Estimates, from a fitted model

Re: ML-estimated atomic volume of AuP5O14
It's 14.09 Å³/atom.
NaBaTe$_{2}$ (R$\bar{3}$m, No. 166) shows an ML-estimated average atomic volume of around 36 Å³.
FeKNaS$_{10}$Si$_{4}$ — ML-estimated volume per atom V₀: 24.5 Å³ per atom
% NbSi3: ML-estimated average atomic volume = 14.8 Å³